Surrogate-model predictions

zinc-blende GaSb, Va_{Ga}-mediated Nb_{Ga} diffusion, doubly positive
functional: ML-predicted r2SCAN
migration barrier: 1.88 eV

YF3 [Pnma], Be migration by the interstitial mechanism, orthorhombic, charge +2
functional: ML-estimated HSE06
migration barrier: 0.86 eV

WC-type TaN, Va_{Ta}-mediated Y_{Ta} diffusion
functional: surrogate r2SCAN
migration barrier: 4 eV

diamond-cubic Si, Va_{Si}-mediated Sn_{Si} diffusion, singly positive
functional: estimated r2SCAN
migration barrier: 1.62 eV

zinc-blende ZnS, Va_{S}-mediated Br_{S} diffusion, singly negative
functional: estimated HSE06
migration barrier: 2.84 eV

cuprite Cu2O, interstitial carbon diffusion, net charge +4
functional: estimated HSE06
migration barrier: 1.35 eV

tetragonal SrTiO3, interstitial tungsten diffusion, net charge +4
functional: ML-predicted HSE06
migration barrier: 2.71 eV

rock-salt MgO, interstitial nitrogen diffusion, triply negative
functional: ML-predicted r2SCAN
migration barrier: 2 eV